Surrogate-model predictions

| crystal | theory | remark | work of separation [J/m²] |
|---|---|---|---|
| film of MgAu (110) on tungsten disilicide (110) | ML-predicted r2SCAN+rVV10 | - | 2.33 |
| film of molybdenum digermanide (001) on aluminum fluoride (10-14) | ML-predicted r2SCAN+rVV10 | this method failed a lab check: work of separation | 0.74 |
| film of silver (110) on scandium oxysulfide (0001) | ML-predicted r2SCAN+rVV10 | this method failed a lab check: work of separation | 0.66 |
| film of SrMg$_2$Sb$_2$ (0001) on gallium arsenide (111)B | ML-predicted r2SCAN+rVV10 | - | 1.23 |
| film of lithium (110) on potassium selenide (110) | ML-predicted r2SCAN+rVV10 | this method failed a lab check: work of separation | 0.53 |
| film of Ir$_2$Si (010) on tungsten trioxide (001) | ML-predicted r2SCAN+rVV10 | this method failed a lab check: work of separation | 0.95 |
| Pm-3m ErMg(100) on Pm-3m ZrRh3(110) | ML-predicted r2SCAN+rVV10 | - | 4.4 |
| film of rhodium (110) on aluminum arsenide (110) | ML-predicted r2SCAN+rVV10 | this method failed a lab check: work of separation | 3.17 |
| film of tin selenide (010) [Cmcm] on arsenic triselenide (010) | ML-predicted r2SCAN+rVV10 | - | 0.37 |
| Pnnm Bi2O2S(021) on Pnma MoO3(100) | ML-predicted r2SCAN+rVV10 | - | 0.28 |
| P-6m2 TaN(10-10) on Pm-3m RbAu(100) | ML-predicted r2SCAN+rVV10 | this method failed a lab check: work of separation | 0.65 |
| film of copper (100) on dicalcium silicide (001) | ML-predicted r2SCAN+rVV10 | this method failed a lab check: work of separation | 1.98 |
| film of technetium (10-10) on magnesium metavanadate (001) | ML-predicted r2SCAN+rVV10 | this method failed a lab check: work of separation | 1.7 |
| film of nickel(II) sulfide (11-20) on hafnium (0001) | ML-predicted r2SCAN+rVV10 | - | 3.94 |
| film of titanium trialuminide (001) on zinc (0001) | ML-predicted r2SCAN+rVV10 | - | 2.52 |
| film of gallium phosphide (110) on La$_2$TiO$_5$ (001) | ML-predicted r2SCAN+rVV10 | - | 1.48 |
| P4/mbm Nb3B2(110) on Fd-3m YNi2(111) | ML-predicted r2SCAN+rVV10 | - | 3.81 |
| film of Ba$_2$ZnSb$_2$ (010) on silver oxide (110) | ML-predicted r2SCAN+rVV10 | - | 1.7 |
| film of copper (110) on Nb$_3$Al$_2$C (110) | ML-predicted r2SCAN+rVV10 | - | 3.51 |
| film of HoTl (100) on Ag$_3$Sn (001) | ML-predicted r2SCAN+rVV10 | - | 2.29 |
| film of platinum monogermanide (101) on copper (111) | ML-predicted r2SCAN+rVV10 | - | 2.83 |
| P21/c PrCuS2(001) on P-3m1 HfS2(0001) | ML-predicted r2SCAN+rVV10 | - | 0.3 |
| film of osmium (0001) on barium orthovanadate (01-12) | ML-predicted r2SCAN+rVV10 | this method failed a lab check: work of separation | 0.88 |
| Fm-3m CaO(100) on Fdd2 PdF4(100) | ML-predicted r2SCAN+rVV10 | - | 1.92 |
| film of barium stannate (110) on magnesium molybdate (110) | ML-predicted r2SCAN+rVV10 | - | 0.98 |
| film of yttrium monoselenide (100) on MgSe$_2$ (100) | ML-predicted r2SCAN+rVV10 | this method failed a lab check: work of separation | 1.46 |
| film of Cu$_3$Au (100) on BaMg$_2$P$_2$ (0001) | ML-predicted r2SCAN+rVV10 | this method failed a lab check: work of separation | 1.68 |
| Pm-3m Ti3AlN(100) on Cmcm YGe(010) | ML-predicted r2SCAN+rVV10 | - | 3.71 |
| I4/mmm TiAl3(001) on R-3m LiPb(10-11) | ML-predicted r2SCAN+rVV10 | - | 1.86 |
| film of tantalum carbide (100) on NbRuSb (110) | ML-predicted r2SCAN+rVV10 | this method failed a lab check: work of separation | 2.18 |
| Fm-3m MgO(100) on Fm-3m Rb2Se(111) | ML-predicted r2SCAN+rVV10 | - | 0.24 |
| film of PdCu$_3$ (100) on perovskite calcium stannate (010) | ML-predicted r2SCAN+rVV10 | this method failed a lab check: work of separation | 1.87 |